# Machine-learning estimates (not simulated directly)

crystal; symmetry; system; functional; result
VIO₂; #166; -; ML-r²SCAN+U; resistivity times mean free path 21.1 ×10⁻¹⁶ Ω m²
K₆SiO₄(SeO₄); #141; T = 300 K; ML-r2SCAN; four phonon percent of heat carrying phonons scattering 20.9
BaCaMg; #107; -; ML-r2SCAN; reflectance (650 nm) 64.6 %
Sr₃CdRu₂O₉; #194; -; ML-r2SCAN; distance to the next valence band of its spin 0.003 eV